ML estimates for materials that may not exist (not first-principles results).

ML-r²SCAN predicts that an In27Ir4Nd33Ni8(111) slab [Cm, monoclinic] has a work function φ of 3.16 eV.